Surrogate-model predictions

Formula  Theory  Remark  Result
Imm2 Cu2GeTe3(010) on Imma BaAg2(011)  ML-r2SCAN+rVV10  -  ideal work of separation (W_sep) 1.35 J/m^2
Cu3VS4 (110) (P-43m) on an YF3 (010) (Pnma) substrate  ML-r2SCAN+rVV10  -  ideal work of separation (W_sep) 0.46 J/m^2
V2C (110) (Pbcn) on a HfGe2 (010) (Cmcm) substrate  ML-r2SCAN+rVV10  -  ideal work of separation (W_sep) 4.13 J/m^2
Pm-3m LuMg(111) on P63/mmc C(0001)  ML-r2SCAN+rVV10  -  ideal work of separation (W_sep) 1.16 J/m^2
CaMg2Sb2 (0001) (P-3m1) on a TlInSe2 (100) (I4/mcm) substrate  ML-r2SCAN+rVV10  -  ideal work of separation (W_sep) 0.4 J/m^2
ZrW2 (110) (Fd-3m) on a ZrIr3 (100) (Pm-3m) substrate  ML-r2SCAN+rVV10  -  ideal work of separation (W_sep) 6.18 J/m^2
KO (111) (Cmce) on a CaF2 (111) (Fm-3m) substrate  ML-r2SCAN+rVV10  -  ideal work of separation (W_sep) 0.25 J/m^2
Fm-3m Pd(111) on Cmc21 BaMgF4(010)  ML-r2SCAN+rVV10  this method failed a lab check: work of separation  ideal work of separation (W_sep) 0.51 J/m^2
Pd2Si (0001) (P-62m) on a ZrIr3 (111) (Pm-3m) substrate  ML-r2SCAN+rVV10  -  ideal work of separation (W_sep) 3.82 J/m^2
FeRh (110) (Pm-3m) on a CaTi2O4 (010) (Cmcm) substrate  ML-r2SCAN+rVV10  -  ideal work of separation (W_sep) 2.48 J/m^2
Ti2InN (0001) (P63/mmc) on a Pt3Ge (211) (I4/mcm) substrate  ML-r2SCAN+rVV10  -  ideal work of separation (W_sep) 5.23 J/m^2
Na (110) (Im-3m) on an Ir (111) (Fm-3m) substrate  ML-r2SCAN+rVV10  -  ideal work of separation (W_sep) 1.93 J/m^2
Ru2B3 (10-10) (P63/mmc) on a HfSiO4 (100) (I41/amd) substrate  ML-r2SCAN+rVV10  this method failed a lab check: work of separation  ideal work of separation (W_sep) 1.04 J/m^2
Ti2InN (0001) (P63/mmc) on a HfB12 (111) (Fm-3m) substrate  ML-r2SCAN+rVV10  -  ideal work of separation (W_sep) 8.59 J/m^2
Ge (110) (Fd-3m) on an InS (010) (Pnnm) substrate  ML-r2SCAN+rVV10  -  ideal work of separation (W_sep) 1.36 J/m^2
InSe (0001) (P-6m2) on a MoTe2 (0001) (P63/mmc) substrate  ML-r2SCAN+rVV10  -  ideal work of separation (W_sep) 0.24 J/m^2
Au (111) (Fm-3m) on a CaPdF6 (10-11) (R-3) substrate  ML-r2SCAN+rVV10  this method failed a lab check: work of separation  ideal work of separation (W_sep) 0.96 J/m^2
MoN (11-20) (P63mc) on a TiRe (111) (Pm-3m) substrate  ML-r2SCAN+rVV10  -  ideal work of separation (W_sep) 4.5 J/m^2
CoSn2 (101) (I4/mcm) on a HfZrO4 (101) (P-1) [baddeleyite (-101)] substrate  ML-r2SCAN+rVV10  this method failed a lab check: work of separation  ideal work of separation (W_sep) 0.68 J/m^2
Ca (111) on LaScO3 (010)  ML-r2SCAN+rVV10  this method failed a lab check: a work of adhesion's change between two substrates  separation work 1.82 J/m^2
BiSe2 (100) (C2/m) on a SrZrO3 (010) (Pnma) substrate  ML-r2SCAN+rVV10  -  ideal work of separation (W_sep) 0.78 J/m^2
Pm-3m YZn(111) on P-3m1 BaMg2Sb2(0001)  ML-r2SCAN+rVV10  this method failed a lab check: work of separation  ideal work of separation (W_sep) 1.89 J/m^2
V3B2 (201) (P4/mbm) on a RbSmO2 (10-11) (R-3m) substrate  ML-r2SCAN+rVV10  this method failed a lab check: work of separation  ideal work of separation (W_sep) 1.24 J/m^2
I4/mcm Zr2Ni(101) on P-6m2 MoC(10-10)  ML-r2SCAN+rVV10  -  ideal work of separation (W_sep) 4.77 J/m^2